ML estimates for known or invented materials.

ML-r2SCAN+rVV10 run on HfTe2–1L-arsenene interface finished: unrelaxed work of separation = 0.22 J/m²
ML-r2SCAN+rVV10 run on Td-MoTe2–1L-ZrS3 interface finished: unrelaxed work of separation = 0.29 J/m²
ML-r2SCAN+rVV10 run on monolayer ZrSe3 on Ag(110) finished: unrelaxed work of separation = 1.18 J/m²
ML-r2SCAN+rVV10 run on monolayer MoSSe (S side down) on HfTe2 finished: unrelaxed work of separation = 0.26 J/m²
ML-r2SCAN+rVV10 run on Tl (10-10)–1L-phosphorene interface finished: unrelaxed work of separation = 0.48 J/m²
ML-r2SCAN+rVV10 run on Ti3C2Cl2–1L-MoTe2 interface finished: unrelaxed work of separation = 0.26 J/m²
ML-r2SCAN+rVV10 run on monolayer arsenene on VN(100) finished: unrelaxed work of separation = 0.66 J/m²
ML-r2SCAN+rVV10 run on RuAl (110)–1L-ZrSe2 interface finished: unrelaxed work of separation = 1.48 J/m²